Surrogate-model predictions

A vanadium interstitial neighboring a Mn interstitial in ferroelectric orthorhombic hafnia was studied in ML-predicted HSE06, where its binding energy E$_{b}$ for Mn$_{i}^{••}$ + vanadium$_{i}^{•••}$ → (Mn$_{i}$-vanadium$_{i}$)$^{•••••}$ (positive = bound) equals -0.88 eV.